ML-r2SCAN+rVV10 with HSE06 band edges predicts that a vacant sulfur site (Va_S) in Li2MgSiTe3S [Cm] (remark: further charges may be stable) has an ε(-/0) − E<sub>v</sub> of 2.2 eV.
ML-HSE06 gives V<sub>Ag</sub> in AgIn<sub>2</sub>PSe<sub>2</sub> [I-4m2] (remark: further charges may be stable) an ε(-/0) − E<sub>v</sub> of 0.1 eV.
ML-HSE06 predicts that F<sub>O</sub> in double perovskite Ba<sub>2</sub>ZnWO<sub>6</sub> (remark: further charges may be stable) has an ε(-/0) − E<sub>v</sub> of 4.2 eV.
ML-DD-RSH-CAM predicts that V<sub>Po</sub> in Ag<sub>2</sub>Ga<sub>2</sub>Po<sub>3</sub>S [C2] (remark: further charges may be stable) has an ε(-/0) − E<sub>v</sub> of 0.5 eV.